Learned estimates of DFT results for possibly hypothetical materials.

Compound; Space group; System; Method; Result
triclinic C15H12Li2Bi4O6S; P-1, #2; -; ML-r²SCAN+rVV10; hole mass 3.9 m_e
orthorhombic MnFe2Ir5; Pbam, #55; (111) surface; ML-r2SCAN meta-GGA; surface energy σ 2.60 J m-2